Approximate values from a learned model for materials that may not exist (not simulated directly):

When YPa2Co3C12 (100) in #217 is calculated with an ML model of the study of adsorption in HSE06+D4 (starting from r2SCAN's structures), the adsorption energy of O by HSE06+D4 is -1.0 eV.